Q: What does ML-r2SCAN give for amorphous W63Co15Si16B6 alloy (remark: a learned potential made the glass)?
A: The mean bond length is 2.73 Å.

Q: What does ML-r²SCAN+rVV10 give for Li2SbS2Cl3 (Cc, monoclinic)?
A: The formation energy with spin-orbit coupling is -1.2 eV/atom.